Machine-learned estimates follow: all values approximate what the named method would give, and none is a calculation or measurement. Some random noise has been added.

Our ML-r2SCAN+rVV10 estimate of the relaxed separation work (lower of the values for leaving the impurity on the film or on the substrate) for copper(111) bonded to zirconium carbide (001) with 13.6 boron atoms per square nanometre in between (remark: this method has passed no lab check, and failed one on pairs that react) is about 3.5 J m⁻².
With ML-hybrid DFT (HSE06), the binding energy of the complex (isolated defects minus complex) for neutral pair from neutral constituents for the Au_i-Sc_i associate in Si is 1.2 eV.
ML-DFT (r2SCAN) | the chromium interstitial at the boundary between silicon(111) and a film of potassium (remark: an idealized interface) | segregation energy per atom (most stable interface position minus a position inside the semiconductor) | -0.8 eV
The entry for the S–vacancy complex (S_O–Vac_O) in rutile SnO₂ records the ML-hybrid DFT (HSE06) pairing energy (positive if bound) for neutral pair from neutral constituents as 0.3 eV.
For reference, the ML-hybrid DFT (HSE06) complex binding energy for neutral defects (energy released on pairing) for a Ru–Na defect pair (Ru_{Ge}–Na_{Ge}) in α-germanium is about 1.4 eV.
With ML-DFT (r2SCAN), the interface segregation energy for the sulfur interstitial at the interface that germanium(110) forms with erbium monosilicide (remark: an idealized interface) is -2.6 eV.
System: In on Ge's site next to La on Ge's site in diamond-cubic Ge (Fd-3m); functional: ML-hybrid DFT (HSE06); binding energy (positive if they attract) (between neutral defects): about 0.7 eV.
If you need the dopant segregation energy (best interface site relative to the semiconductor interior, negative if the interface is preferred) for indium substituting for Si at the junction of cobalt monosilicide and silicon(111) (remark: an idealized interface), ML-DFT (r2SCAN) gives -1.47 eV.
The ML-r2SCAN+rVV10 functional places the relaxed work of separation for CuZn(110) on dinickel boride (101) with sulfur at 6.3 atoms per nm² trapped beneath the film (remark: this method has passed no lab check, and failed one on pairs that react) at 1.2 J m⁻².
